At the ML-r²SCAN level, orthorhombic Al4Ge2Pd21Au3 in Cmmm shows an absorption cross section per unit volume of a small sphere in water from 400 to 700 nm of 17.3 μm²/μm³. At the ML-r²SCAN level, ScYIr4 in F-43m shows an absorption cross section per unit volume of a small sphere in water from 400 to 700 nm of 9.6 μm²/μm³. At the ML-r²SCAN level, Ca6GaSb6Ru6 in R3m shows an absorption cross section per unit volume of a small sphere in water from 400 to 700 nm of 19.5 μm²/μm³. According to ML-r²SCAN, rhombohedral Ta2V3Si in R-3m has an absorption cross section per unit volume of a small sphere in water from 400 to 700 nm of 11.6 μm²/μm³. According to ML-r²SCAN, hexagonal Ca3CuSi3Sn2 in P-62m has an absorption cross section per unit volume of a small sphere in water from 400 to 700 nm of 13.6 μm²/μm³. According to ML-r²SCAN+rVV10, tetragonal CaRhBiO in P4/nmm has an absorption cross section per unit volume of a small sphere in water from 400 to 700 nm of 18.1 μm²/μm³. According to ML-r²SCAN, Zr3Sb in Cmcm has an absorption cross section per unit volume of a small sphere in water from 400 to 700 nm of 14.7 μm²/μm³. At the ML-r²SCAN level, MnIrMg2 in Cmcm shows an absorption cross section per unit volume of a small sphere in water from 400 to 700 nm of 15.0 μm²/μm³.